Machine-learning estimates, not calculations

When Zn on Ga's site next to interstitial O in wurtzite GaN is calculated with ML-predicted HSE06, the binding energy with the Fermi level at mid-gap is 0.16 eV.

We ran estimated HSE06 on P on O's site next to a vacancy of Al in theta-Al2O3 [C2/m] (remark: shallow levels aren't counted) and found that its transition level below conduction band (+5/+4) is 6.33 eV.

We ran ML-r2SCAN on P_N + V_N complex in TiN [Fm-3m] (rock-salt) and found that its migration barrier is 3.89 eV.

We ran ML-predicted HSE06 on the first-neighbour pair formed by Ge occupying one B site and Sr on the B sublattice in cubic BAs [F-43m] (remark: shallow levels aren't counted) and found that its (+1/0) level measured from the valence band maximum is 0.58 eV.

We ran ML-estimated HSE06 on Sc at a site normally held by Ga directly beside the As-on-Ga substitution in zinc-blende GaAs and found that its binding energy when E_F lies at the conduction band's bottom is 0.12 eV.

When the Fe_Si-K_Si pair in low quartz (SiO2) is calculated with estimated HSE06, the binding energy, neutral complex from neutral partners is 1.72 eV.

When a Cr interstitial beside a Sr atom occupying a Hf site in monoclinic HfO2 is calculated with estimated HSE06 (remark: shallow levels aren't counted), the thermodynamic charge transition level (-1/-2) from the valence band is 4.28 eV.

We ran surrogate HSE06 on the Be_Si-V_Si complex in β-Si3N4 and found that its neutral complex dissociation energy is 1.79 eV.

When an interstitial Co atom and Mg substituting for B on neighbouring sites in h-BN is calculated with ML-predicted HSE06, the binding energy (positive if they attract) (Fermi level at the valence band's top) is 0.86 eV.

When phosphorus at a zirconium site paired with silicon at a hafnium site in HfZrO4 [Pc] (an ordered alloy) is calculated with surrogate HSE06, the Fermi-level-dependent binding energy at the conduction band's bottom is -0.6 eV.

We ran ML-HSE06 on the Mn_Ga-V_O complex in β-Ga2O3 and found that its association energy for Mn_Ga(-1) + v_O(+2) → Mn_Ga–v_O(+1) is 1.19 eV.

When the Ta-on-Zn substitution immediately neighbouring interstitial O in zinc-blende ZnTe is calculated with ML-HSE06, the binding energy (positive if they attract) (Ta_Zn(-1) + O_i(0) → Ta_Zn–O_i(-1)) is 0.28 eV.